Surrogate-model predictions

compound	system	method	activation energy for migration [eV]
rutile TiO2	interstitially diffusing Ta in charge state +2	ML-estimated r2SCAN	1.81